Q: What does ML-r²SCAN give for a-HfSiO₄ with a crystalline Cr overlayer, with 4.5 interfacial O atoms per nm² (remark: a learned potential made the glass; this method failed a lab check)?
A: The effective work function is 4.57 eV.

Task: estimate the ML-r2SCAN and HSE06 result for Sr₂P₂TeO₉ (P-1).
Answer: clamped-ion dielectric permittivity ε(∞) 2.99

Q: What does ML-r²SCAN give for CaSrNBr (R3m)?
A: The hole effective mass is 12.7 mₑ.

Q: What does ML-r2SCAN+rVV10 give for monolayer WSi2N4 on Co(10-10)?
A: The unrelaxed separation energy per unit area is 0.54 J/m^2.

Q: What does ML-r2SCAN+rVV10 give for amorphous Si78Hf22 oxynitride with 29% N (remark: a learned potential made the glass)?
A: The Young's modulus of elasticity is 115 GPa.

Q: What does ML-r²SCAN give for a-ZrO₂ with a crystalline CuRh overlayer, with 7 interfacial O atoms per nm² (remark: a learned potential made the glass; this method failed a lab check)?
A: The effective work function is 5.85 eV.

Q: What does ML-r2SCAN+rVV10 give for a film of Pb (111) on rock salt-type NaF (001) (remark: this method failed a lab check)?
A: The interface separation energy is 0.25 J/m^2.

Q: What does ML-r2SCAN+rVV10, quasi-harmonic to first order give for Bi₂Mn (I4/mcm)?
A: The αV/3 at room temperature (r2SCAN) is 20.5 ×10⁻⁶ K⁻¹.